Machine-learning estimates, not calculations

C-type Y2O3, nearest-neighbor pair of a Ni atom at an interstitial site and an extra, interstitial Li atom by estimated HSE06 (remark: shallow levels aren't counted) -> transition level below conduction band (+4/+3) 5.43 eV